Estimates for ideal, clean interfaces

- cubic AgI(110) on top of orthorhombic Ag2GeO3(011): surrogate r²SCAN+rVV10 work of separation 0.92 J/m²
- hexagonal Zr(10-11) on top of tetragonal YSi2(001): surrogate r²SCAN+rVV10 work of separation 3.63 J/m²
- P63/mmc Ru(10-10) on P4/nmm PbClF(001): surrogate r²SCAN+rVV10 (remark: this method failed a lab check: work of separation) work of separation 0.94 J/m²
- Ir(111) on GeO2(110) (rutile structure): surrogate r²SCAN+rVV10 (remark: this method failed a lab check: a work of adhesion's change between two substrates) work of separation 1.25 J/m²
- tetragonal In(001) on top of rhombohedral Y6WO12(11-20): surrogate r²SCAN+rVV10 (remark: this method failed a lab check: work of separation) work of separation 0.8 J/m²
- trigonal HfTe2(0001) on top of tetragonal LaOBr(001): surrogate r²SCAN+rVV10 (remark: this method failed a lab check: work of separation) work of separation 0.18 J/m²
- P42/mnm CoGa3(100) on P-4m2 AlInAs2(100) [zincblende (110)]: surrogate r²SCAN+rVV10 (remark: this method failed a lab check: work of separation) work of separation 1.38 J/m²
- orthorhombic ZrSi(010) on top of tetragonal Cu2CdGeTe4(001): surrogate r²SCAN+rVV10 (remark: this method failed a lab check: work of separation) work of separation 1.25 J/m²
- tetragonal Mo5Si3(101) on top of rhombohedral LiPb(11-20): surrogate r²SCAN+rVV10 work of separation 1.88 J/m²
- Immm Ti3B4(001) on I41/amd Sn(100): surrogate r²SCAN+rVV10 work of separation 2.82 J/m²
- Fm-3m ZrC(100) on Pm-3m NdHg(111): surrogate r²SCAN+rVV10 work of separation 1.75 J/m²
- rhombohedral Sb(01-15) on top of hexagonal Re(10-10): surrogate r²SCAN+rVV10 work of separation 2.4 J/m²
- P4/mmm NbIr(100) on Cmcm BaCu4S3(010): surrogate r²SCAN+rVV10 (remark: this method failed a lab check: work of separation) work of separation 2.24 J/m²
- hexagonal NdGa2(10-11) on top of trigonal TiTe2(0001): surrogate r²SCAN+rVV10 work of separation 0.98 J/m²
- cubic BaO(100) on top of orthorhombic Bi2MoO6(100): surrogate r²SCAN+rVV10 work of separation 0.83 J/m²
- tetragonal Mo3B2(201) on top of tetragonal NbAs(101): surrogate r²SCAN+rVV10 work of separation 3.59 J/m²
- hexagonal Hf5Si3(10-10) on top of orthorhombic CaAg(001): surrogate r²SCAN+rVV10 work of separation 2.14 J/m²
- cubic Nb3Au(110) on top of hexagonal Ti(10-11): surrogate r²SCAN+rVV10 work of separation 4.44 J/m²
- cubic YN(100) on top of cubic SrSe(100): surrogate r²SCAN+rVV10 work of separation 0.52 J/m²
- cubic PbS(111) on top of hexagonal BN(0001): surrogate r²SCAN+rVV10 work of separation 0.23 J/m²
- Fd-3m ZnAl2S4(111) on P3121 BiPO4(0001): surrogate r²SCAN+rVV10 work of separation 1.5 J/m²
- hexagonal Hf5Si3(0001) on top of rhombohedral CrGeTe3(0001): surrogate r²SCAN+rVV10 (remark: this method failed a lab check: work of separation) work of separation 1.69 J/m²
- cubic YSe(100) on top of hexagonal NiSb(10-11): surrogate r²SCAN+rVV10 work of separation 1.9 J/m²
- F-43m Li2AgSb(110) on Cmce KO(010): surrogate r²SCAN+rVV10 work of separation 0.6 J/m²
- hexagonal TaGe2(10-11) on top of tetragonal MoO2(100): surrogate r²SCAN+rVV10 work of separation 1.43 J/m²
- hexagonal BaAg5(11-21) on top of orthorhombic Si2N2O(110): surrogate r²SCAN+rVV10 (remark: this method failed a lab check: work of separation) work of separation 1.75 J/m²
- I4/mmm ZrAl3(001) on Pnma Cr3C2(001): surrogate r²SCAN+rVV10 work of separation 4.23 J/m²
- hexagonal Zr2InN(0001) on top of hexagonal HfB2(0001): surrogate r²SCAN+rVV10 work of separation 7.81 J/m²
- cubic ZrN(100) on top of cubic TiCoSb(110): surrogate r²SCAN+rVV10 (remark: this method failed a lab check: work of separation) work of separation 1.94 J/m²
- hexagonal NdGa2(0001) on top of orthorhombic Cu3Sn(100): surrogate r²SCAN+rVV10 work of separation 2.39 J/m²
- hexagonal Nb3Se4(10-10) on top of trigonal Li2CeP2(0001): surrogate r²SCAN+rVV10 (remark: this method failed a lab check: work of separation) work of separation 1.04 J/m²
- cubic ScRh3(111) on top of orthorhombic ScGe(010): surrogate r²SCAN+rVV10 work of separation 3.09 J/m²